entry: SrBr₂O₆ | ML-estimated indentation hardness | 1.07 GPa

entry: La3FeO | ML-estimated volume modulus | 48.6 gigapascals

entry: Li₂Zn₀.₉₆Mn₀.₀₄SnSe₄ | ML-estimated bandgap | 1.75 eV

entry: Ag₂.₂₅Li₀.₇₅SeBr | ML-estimated bandgap | 1.72 eV

entry: Li₀.₅Zn₀.₆Ge₁.₅B₀.₄N₃ | ML-estimated bandgap | 2.88 eV

entry: Ni₃Rh₃As₂N (P6̄2m) | ML-estimated Debye temperature θ_D | 330 K

entry: TiK₂O₃ (C2/c) | ML-estimated bandgap | 5.10 eV

entry: Na2Ta6PbBr18 | ML-estimated bandgap | 1.35 eV

entry: Be₀.₉Cd₀.₁S | ML-estimated bandgap | 4.64 eV

entry: Si₀.₉₄Ge₀.₀₆C | ML-estimated indentation hardness | 21.8 GPa

entry: Ba₀.₇₈₂Sr₀.₁₃₈Fe₄Sb₁₂.₀₄ | ML-estimated lattice thermal conductivity | 2.41 W/(m K)

entry: Cs₂AgBi₀.₇₆Sb₀.₂₄Br₆ | ML-estimated bandgap | 2.10 eV